ML estimates for known or invented materials (not simulated directly)

[ML-r²SCAN+rVV10] a-B27C51H22 (2.213 g/cc) (remark: a learned potential made the glass): formation energy E_f = 0.31 eV/atom
[ML-r²SCAN+rVV10] a-Ge46Te17Se16S21 (at.%) (remark: a learned potential made the glass): formation energy E_f = -0.09 eV/atom
[ML-r²SCAN+rVV10] a-Nb2O5–SrO (86.9 mol% Nb2O5, 13.1 mol% SrO) (remark: a learned potential made the glass): formation energy E_f = -2.88 eV/atom
[ML-r²SCAN+rVV10] a-SiO2–SrO–TiO2–Al2O3 (37.8 mol% SiO2, 28.1 mol% SrO, 25.9 mol% TiO2, 8.1 mol% Al2O3) (remark: a learned potential made the glass): formation energy E_f = -3.23 eV/atom
[ML-r²SCAN+rVV10] amorphous Ge23Sb23Ga5Se49 (remark: a learned potential made the glass): formation energy E_f = -0.16 eV/atom
[ML-r²SCAN+rVV10] a-HfO2–Ta2O5–SiO2–La2O3 (73.7 mol% HfO2, 12.3 mol% Ta2O5, 9.4 mol% SiO2, 4.7 mol% La2O3) (remark: a learned potential made the glass): formation energy E_f = -3.52 eV/atom
[ML-r²SCAN+rVV10] a-La0.55Si0.45O0.61N0.74 (remark: a learned potential made the glass): formation energy E_f = -2.35 eV/atom
[ML-r2SCAN] a-Co44Nb6N50 (at.%) (remark: a learned potential made the glass): formation energy E_f = 0.04 eV/atom
[ML-r²SCAN+rVV10] amorphous Lu83Ag17 oxide (remark: a learned potential made the glass): formation energy E_f = -3.30 eV/atom
[ML-r2SCAN] Ni47Zr33Co20 metallic glass (at.%) (remark: a learned potential made the glass): formation energy E_f = -0.23 eV/atom
[ML-r²SCAN+rVV10] a-Ta2O5–HfO2–GeO2 (52.7 mol% Ta2O5, 38.2 mol% HfO2, 9.2 mol% GeO2) (remark: a learned potential made the glass): formation energy E_f = -3.11 eV/atom
[ML-r²SCAN+rVV10] amorphous Si70Ba13B10Mo7 oxynitride with 65% N (remark: a learned potential made the glass): formation energy E_f = -1.70 eV/atom
[ML-r²SCAN+rVV10] a-Nb2O5–Ta2O5–WO3–TiO2 (26.7 mol% Nb2O5, 21.5 mol% Ta2O5, 35.6 mol% WO3, 16.3 mol% TiO2) (remark: a learned potential made the glass): formation energy E_f = -2.75 eV/atom
[ML-r²SCAN+rVV10] amorphous Mn52Te48 oxynitride with 33% N (remark: a learned potential made the glass): formation energy E_f = -1.17 eV/atom
[ML-r²SCAN+rVV10] a-SnO2–P2O5–SrO (67.4 mol% SnO2, 12.4 mol% P2O5, 20.2 mol% SrO) (remark: a learned potential made the glass): formation energy E_f = -2.16 eV/atom
[ML-r²SCAN+rVV10] a-Ti64H36 (at.%, 1.885 g/cc) (remark: a learned potential made the glass): formation energy E_f = -0.24 eV/atom
[ML-r²SCAN+rVV10] a-Si62Te38 (at.%) (remark: a learned potential made the glass): formation energy E_f = 0.10 eV/atom
[ML-r²SCAN+rVV10] a-Nb2O5–TeO2 (52.7 mol% Nb2O5, 47.3 mol% TeO2) (remark: a learned potential made the glass): formation energy E_f = -2.35 eV/atom
[ML-r²SCAN+rVV10] a-SiO2–B2O3–CaO (66.7 mol% SiO2, 17 mol% B2O3, 16.4 mol% CaO) (remark: a learned potential made the glass): formation energy E_f = -2.91 eV/atom
[ML-r²SCAN+rVV10] a-ZnO–In2O3–HfO2–Al2O3 (55.2 mol% ZnO, 16 mol% In2O3, 22.1 mol% HfO2, 6.7 mol% Al2O3) (remark: a learned potential made the glass): formation energy E_f = -2.28 eV/atom
[ML-r²SCAN+rVV10] amorphous Zr at 2.554 g/cm³ (remark: a learned potential made the glass): formation energy E_f = 0.19 eV/atom
[ML-r²SCAN+rVV10] a-SnO2–Ga2O3–GeO2 (71.3 mol% SnO2, 14.9 mol% Ga2O3, 13.8 mol% GeO2) (remark: a learned potential made the glass): formation energy E_f = -1.79 eV/atom
[ML-r2SCAN] Fe81Co11B8 metallic glass (at.%) (remark: a learned potential made the glass): formation energy E_f = 0.08 eV/atom
[ML-r2SCAN] amorphous Ta68Ni14B18 (remark: a learned potential made the glass): formation energy E_f = -0.11 eV/atom
[ML-r2SCAN] Zr86Zn14 metallic glass (at.%) (remark: a learned potential made the glass): formation energy E_f = 0.04 eV/atom
[ML-r²SCAN+rVV10] a-La2O3–GeO2–ZrO2–TiO2 (16.3 mol% La2O3, 32.6 mol% GeO2, 30.2 mol% ZrO2, 20.9 mol% TiO2) (remark: a learned potential made the glass): formation energy E_f = -3.11 eV/atom
[ML-r2SCAN] Co53Zr37B10 metallic glass (at.%) (remark: a learned potential made the glass): formation energy E_f = -0.13 eV/atom
[ML-r²SCAN+rVV10] a-P2O5–HfO2–SiO2 (42.9 mol% P2O5, 54.3 mol% HfO2, 2.9 mol% SiO2) (remark: a learned potential made the glass): formation energy E_f = -2.90 eV/atom
[ML-r²SCAN+rVV10] a-Ta2O5–Lu2O3–HfO2 (42.5 mol% Ta2O5, 34.5 mol% Lu2O3, 23 mol% HfO2) (remark: a learned potential made the glass): formation energy E_f = -3.42 eV/atom
[ML-r²SCAN+rVV10] a-GeO2–TiO2 (55 mol% GeO2, 45 mol% TiO2) (remark: a learned potential made the glass): formation energy E_f = -2.40 eV/atom
[ML-r²SCAN+rVV10] a-Si23As25Te52 (at.%) (remark: a learned potential made the glass): formation energy E_f = 0.06 eV/atom
[ML-r²SCAN+rVV10] amorphous Sb42Ga27Se31 (remark: a learned potential made the glass): formation energy E_f = -0.22 eV/atom